* PrTa7O19 [P-6c2]: ML-DFT (r2SCAN) direction-averaged phonon thermal conductivity of the isotopically pure crystal at 300 K from the Boltzmann transport equation with r2SCAN 2.14 W/m-K
* orthorhombic Ag3NbNiO5 [#63], temperature: 300 K: ML-r2SCAN+U lattice thermal conductivity κ_pure of isotopically pure material 4.1 W/m-K
* monoclinic BaLu2O4 [#11], temperature: 300 K: ML-DFT (r2SCAN) lattice thermal conductivity κ_pure of isotopically pure material 6.3 W/m-K
* triclinic Ba3GeSe4 [#2], temperature: 300: ML-r2SCAN+rVV10 direction-averaged phonon thermal conductivity of the isotopically pure crystal at 300 K from the Boltzmann transport equation with r2SCAN 1.01 W/m-K
* LaFeV2O8 [P-1], at 300 K: ML-r2SCAN+U lattice thermal conductivity κ_pure of isotopically pure material 2.16 W/m-K
* monoclinic As4GdO12Rb [#15], temperature: 300 K: ML-DFT (r2SCAN) lattice thermal conductivity κ_pure of isotopically pure material 1.18 W/m-K
* monoclinic CaGeO12P4 [#15], temperature: 300 K: ML-r2SCAN+U lattice thermal conductivity κ_pure of isotopically pure material 1.02 W/m-K
* orthorhombic CdHg2Te3 [#36], temperature: 300 K: ML-r2SCAN+rVV10 lattice thermal conductivity κ_pure of isotopically pure material 0.49 W/m-K
* monoclinic lead thiosilicate (Pb2SiS4) [#14]: ML-DFT (r2SCAN) direction-averaged phonon thermal conductivity of the isotopically pure crystal at 300 K from the Boltzmann transport equation with r2SCAN 0.57 W/m-K
* monoclinic CuInO4Si [#3], temperature: 300: ML-DFT (r2SCAN) direction-averaged phonon thermal conductivity of the isotopically pure crystal at 300 K from the Boltzmann transport equation with r2SCAN 4.6 W/m-K
* triclinic Ba4CMgO10Sb2 [#2]: ML-r2SCAN+rVV10 direction-averaged phonon thermal conductivity of the isotopically pure crystal at 300 K from the Boltzmann transport equation with r2SCAN 1.57 W/m-K
* orthorhombic dibarium silicide (Ba2Si) [#62]: ML-DFT (r2SCAN) direction-averaged phonon thermal conductivity of the isotopically pure crystal at 300 K from the Boltzmann transport equation with r2SCAN 1.04 W/m-K
* tetragonal As2GaGeLiS2Zn [#81]: ML-DFT (r2SCAN) direction-averaged phonon thermal conductivity of the isotopically pure crystal at 300 K from the Boltzmann transport equation with r2SCAN 14.2 W/m-K
* tetragonal CrO6ScTe [#102], temperature: 300 K: ML-r2SCAN+U lattice thermal conductivity κ_pure of isotopically pure material 23.7 W/m-K
* orthorhombic BeH7KOs [#20], temperature: 300 K: ML-DFT (r2SCAN) lattice thermal conductivity κ_pure of isotopically pure material 1.78 W/m-K
* monoclinic CoMnO6Se [#15], temperature: 300 K: ML-r2SCAN+U lattice thermal conductivity κ_pure of isotopically pure material 18.3 W/m-K
* monoclinic O10Sn3Ti2 [#4], temperature: 300 K: ML-DFT (r2SCAN) lattice thermal conductivity κ_pure of isotopically pure material 6.6 W/m-K
* tetragonal Cd2HgS3 [#119], temperature: 300: ML-r2SCAN+rVV10 direction-averaged phonon thermal conductivity of the isotopically pure crystal at 300 K from the Boltzmann transport equation with r2SCAN 1.21 W/m-K
* tetragonal O6TeTm2 [#136]: ML-DFT (r2SCAN) direction-averaged phonon thermal conductivity of the isotopically pure crystal at 300 K from the Boltzmann transport equation with r2SCAN 13.8 W/m-K
* monoclinic S2TeZn3 [#9]: ML-DFT (r2SCAN) direction-averaged phonon thermal conductivity of the isotopically pure crystal at 300 K from the Boltzmann transport equation with r2SCAN 13.6 W/m-K
* CaGa2Ge2As2 [R-3m], temperature: 300: ML-DFT (r2SCAN) direction-averaged phonon thermal conductivity of the isotopically pure crystal at 300 K from the Boltzmann transport equation with r2SCAN 10.7 W/m-K
* Sr2Mg(GaO3)2 [P21/c], at 300 K: ML-DFT (r2SCAN) lattice thermal conductivity κ_pure of isotopically pure material 2.46 W/m-K
* rhombohedral CGa2NOSc [#166]: ML-DFT (r2SCAN) direction-averaged phonon thermal conductivity of the isotopically pure crystal at 300 K from the Boltzmann transport equation with r2SCAN 24.0 W/m-K
* monoclinic CuMo2O8Ta [#10], temperature: 300 K: ML-DFT (r2SCAN) lattice thermal conductivity κ_pure of isotopically pure material 2.85 W/m-K